ML-r2SCAN+rVV10 gives Al-Na-O glass (cation ratio Al:Na = 60:40) (remark: a learned potential made the glass) a mean bond length of 2.062 Å.
ML-r2SCAN+rVV10 gives Y39.1Al3.6La2.7O27.3N27.3 glass (remark: a learned potential made the glass) a mean bond length of 2.301 Å.
ML-r2SCAN+rVV10 gives P-Sr-Si-O glass (cation ratio P:Sr:Si = 65:20:15) (remark: a learned potential made the glass) a mean bond length of 1.878 Å.
ML-r2SCAN+rVV10 gives Hf-Nb-Zr-Y-O glass (cation ratio Hf:Nb:Zr:Y = 39:31:16:14) (remark: a learned potential made the glass) a mean bond length of 2.108 Å.
ML-r2SCAN meta-GGA gives cobalt-boron-nitrogen glass (47 at.% Co, 16 at.% B and 37 at.% N) (remark: a learned potential made the glass) a mean bond length of 2.203 Å.
ML-r2SCAN+rVV10 predicts that indium-phosphorus-tellurium-selenium glass (17 at.% In, 9 at.% P, 22 at.% Te and 52 at.% Se) (remark: a learned potential made the glass) has a mean bond length of 2.613 Å.
ML-r2SCAN+rVV10 gives La-Zr-W-Ti-O glass (cation ratio La:Zr:W:Ti = 35:25:23:17) (remark: a learned potential made the glass) a mean bond length of 2.206 Å.
ML-r2SCAN+rVV10 predicts that Zr-La-Ta-Al-O glass (cation ratio Zr:La:Ta:Al = 46:31:16:7) (remark: a learned potential made the glass) has a mean bond length of 2.226 Å.
ML-r2SCAN+rVV10 gives amorphous Si85La15 oxynitride with 43% N (remark: a learned potential made the glass) a mean bond length of 1.892 Å.
ML-r2SCAN+rVV10 gives Te-Lu-Y-O glass (cation ratio Te:Lu:Y = 70:22:8) (remark: a learned potential made the glass) a mean bond length of 2.082 Å.
ML-r2SCAN+rVV10 gives amorphous Ga85Nb10P5 oxide (remark: a learned potential made the glass) a mean bond length of 1.883 Å.
ML-r2SCAN+rVV10 predicts that Sn-Ga-Zn-O glass (cation ratio Sn:Ga:Zn = 68:17:15) (remark: a learned potential made the glass) has a mean bond length of 2.036 Å.
ML-r2SCAN+rVV10 predicts that germanium-phosphorus-tellurium glass (4 at.% Ge, 6 at.% P and 90 at.% Te) (remark: a learned potential made the glass) has a mean bond length of 2.777 Å.
ML-r2SCAN+rVV10 gives amorphous Te37Ba34Pb29 oxide (remark: a learned potential made the glass) a mean bond length of 2.441 Å.
ML-r2SCAN+rVV10 gives Sr/Al-doped TeO2 glass (16 cation % Sr and 8 cation % Al) (remark: a learned potential made the glass) a mean bond length of 2.110 Å.
ML-r2SCAN+rVV10 gives Si-In-Al-O glass (cation ratio Si:In:Al = 51:26:23) (remark: a learned potential made the glass) a mean bond length of 1.832 Å.
ML-r2SCAN+rVV10 gives amorphous Si46B33Al12Bi9 oxide (remark: a learned potential made the glass) a mean bond length of 1.647 Å.
ML-r2SCAN+rVV10 predicts that germanium-tellurium-selenium glass (44 at.% Ge, 16 at.% Te and 40 at.% Se) (remark: a learned potential made the glass) has a mean bond length of 2.523 Å.
ML-r2SCAN+rVV10 predicts that amorphous Si75W13As12 oxide (remark: a learned potential made the glass) has a mean bond length of 1.688 Å.
ML-r2SCAN+rVV10 gives (Ti0.54Te0.24Si0.22)O2 glass (remark: a learned potential made the glass) a mean bond length of 1.859 Å.
ML-r2SCAN meta-GGA gives glassy niobium-iron-cobalt (45 at.% Nb, 29 at.% Fe and 26 at.% Co) (remark: a learned potential made the glass) a mean bond length of 2.755 Å.
ML-r2SCAN meta-GGA predicts that silicon-boron-phosphorus glass (11 at.% Si, 14 at.% B and 75 at.% P) (remark: a learned potential made the glass) has a mean bond length of 2.234 Å.
ML-r2SCAN+rVV10 predicts that B-Ba-Al-O glass (cation ratio B:Ba:Al = 66:29:5) (remark: a learned potential made the glass) has a mean bond length of 2.146 Å.
ML-r2SCAN+rVV10 gives Ta-Ba-Si-Zr-O glass (cation ratio Ta:Ba:Si:Zr = 73:18:5:4) (remark: a learned potential made the glass) a mean bond length of 2.176 Å.